{"compound": "Cs2SiP2", "space_group": "Ibam, orthorhombic", "method": "ML-HSE06", "estimated band gap [eV]": 1.94}
{"compound": "Ag6Ge2SiTe9", "space_group": "Cc", "method": "ML-HSE06", "estimated band gap [eV]": 0.77}
{"compound": "Zn2Ta2Mo3N8", "space_group": "P63", "method": "ML-HSE06", "estimated band gap [eV]": 0.61}
{"compound": "ZnMgCs4H8", "space_group": "I4/mmm, tetragonal", "method": "ML-HSE06", "estimated band gap [eV]": 3.62}
{"compound": "Zr2CrS4", "space_group": "Cm, monoclinic", "method": "ML-HSE06", "estimated band gap [eV]": 0.00}
{"compound": "AlGd3O6", "space_group": "Cmmm, orthorhombic", "method": "ML-GW (G0W0@r²SCAN)", "estimated band gap [eV]": 5.86}
{"compound": "VSnO4", "space_group": "C2/m, monoclinic", "method": "ML-HSE06", "estimated band gap [eV]": 2.74}
{"compound": "TiAl2InO6", "space_group": "P-31m, trigonal", "method": "ML-HSE06", "estimated band gap [eV]": 2.12}
{"compound": "NbAgK2Se4", "space_group": "P-3m1, trigonal", "method": "ML-DD-RSH-CAM with spin-orbit coupling", "estimated band gap [eV]": 1.31}
{"compound": "Ga2Mg2Te2S3", "space_group": "P-3m1, trigonal", "method": "ML-GW (G0W0@r²SCAN)", "estimated band gap [eV]": 2.77}
{"compound": "Rb2Pb3PoC2O6F2", "space_group": "R3m, rhombohedral", "method": "ML-PBE0", "estimated band gap [eV]": 2.91}
{"compound": "Cu7PtO8", "space_group": "R3m", "method": "ML-HSE06", "estimated band gap [eV]": 1.35}